Estimated by a model fitted to DFT

At the ML-r2SCAN+rVV10 level, an YZn(110) [Pm-3m]/TaSb2(001) [C2/m] junction shows a work of separation of 2.53 J/m².
According to ML-r2SCAN+rVV10, C2/m CoGe(001) on Fd-3m ZnAl2O4(100) (remark: this method failed a lab check: work of separation) has a work of separation of 2.08 J/m².